Values estimated by a neural network (not first-principles results):

With ML-r2SCAN+rVV10, we obtain for the (1 1 -1) surface plane of Mn2Sn8Sb15Pd9Ru6 (space group C2) an electron work function of 4.62 eV.
With ML-HSE06 + spin-orbit coupling, we obtain for GaAs0.8125P0.1875/Al0.5Ga0.5As on Ge(110) (remark: this method failed a lab check) a valence band offset ΔEv (positive if lower in Al0.5Ga0.5As) of 0.23 eV.
With ML-r2SCAN+rVV10, we obtain for C26H22Bi2Cl6S4 (space group P-1) a mh* of 4.7 m₀.
With ML-r2SCAN and r2SCAN+rVV10, we obtain for BaCuScS2Se (space group Cmcm) an εs of 17.0.
With ML-r2SCAN with HSE06 band edges, we obtain for Y5Si3 on top of SiGe(100) (remark: this method failed a lab check) a barrier height ΦBn of 0.33 eV.
Calculations on the a-ZnO/single-layer WSe2 insulator-semiconductor interface with ML-r2SCAN with hybrid band edges (remark: a learned potential made the glass; this method failed a lab check) yield a conduction band offset ΔEc (positive if lower in WSe2) of -0.29 eV.
With ML-r2SCAN, quasi-harmonic to first order, we obtain for NiPt6Zn5 (space group Pm) a mean linear thermal expansion coefficient at 300 K from r2SCAN of 11.6 ppm/K.
With ML-r2SCAN meta-GGA, we obtain for the (2 0 1) surface plane of Tb3MnGe4Pd8 (space group Pnma) an electron work function of 4.01 eV.
Calculations on HfH2 on top of Si(111) with ML-r2SCAN meta-GGA yield an interface energy of 0.89 J/m2.
With ML-r2SCAN+rVV10 with HSE06 band edges, we obtain for the single-layer SnSe/NbN(100) interface (remark: this method failed a lab check) a barrier height ΦBn of 0.33 eV.
Calculations on Rb2Ce2HfTe6 (space group C2/m) with ML-r2SCAN+rVV10 yield a mh* of 22.0 m₀.
Calculations on CrWS4 (space group P-6m2) with ML-HSE06 with spin-orbit coupling where it matters, over all directions yield an electron band mass of 1.55 m₀.
With ML-r2SCAN meta-GGA, we obtain for NaZnSe (space group P4/nmm) an εs of 13.2.
With ML-r2SCAN meta-GGA, we obtain for Ba2CoIrSn6 (space group R-3m) a bulk modulus of 62 GPa.
Calculations on non-crystalline Te0.68As0.25Si0.07 with an ML model of a learned potential yield a mass per unit volume of 5.28 g/cm³.
Calculations on the (0 1 0) surface plane of Rb2Li2HfTe4 (space group C222) with ML-r2SCAN+rVV10 yield a surface formation energy of 0.28 J/m2.
With ML-HSE06 hybrid DFT, we obtain for the (0 1 1) surface plane of CdZnAsP (space group P212121) (from the bulk band edges) an E_vac − E_VBM of 4.63 eV.
Calculations on the (0 1 1) surface plane of Sr2Zn3In5 (space group Ibam) with ML-r2SCAN meta-GGA yield a surface formation energy of 0.73 J/m2.
With ML-r2SCAN+rVV10 with HSE06 band edges, we obtain for F-43m CuBr(110) on P-4m2 AlGaAs2(001) [zincblende (100)] a valence band offset ΔEv (positive if lower in AlGaAs2) of -0.37 eV.
With ML-HSE06 hybrid DFT, we obtain for K2Mg4Al3In3 (space group P-62m) a formation enthalpy of -0.06 eV atom⁻¹.
With ML-r2SCAN+U, we obtain for Co2SbO5 (space group I41md) a predicted electronic band gap of 0.63 eV.
Calculations on Hf4Sc2Ti5Rh (space group P1) with ML-r2SCAN meta-GGA yield a bulk modulus of 102 GPa.
Calculations on Na2Zn21Se22 (space group P-4m2) with ML-HSE06 hybrid DFT yield a predicted electronic band gap of 2.16 eV.
Calculations on Hf4CoGa (space group I422) with ML-r2SCAN meta-GGA yield a room-temperature resistivity of 98 μΩ-cm.